F12IrSbXe [Cc] | ML-r2SCAN+rVV10 | density ρ: 4.77 g/cc
BeBi2O6(100) slab [P42/mnm], from the bulk band edges | ML-HSE06 | electron affinity χ: 7.55 eV
Co2PdPt5Zr2 [P4/mbm] | ML-r2SCAN | ε2 at 0.75 eV excluding the intraband (Drude) term: 46.7
AuNb [P4/nmm] | ML-r2SCAN | absorption cross section per unit volume of a small sphere in water from 700 to 1350 nm: 4.28 μm²/μm³